We study In4Pb3O12, whose ML-estimated melting point is 1600 K.
We study Hf2V, whose ML-estimated melting point is 1900 K.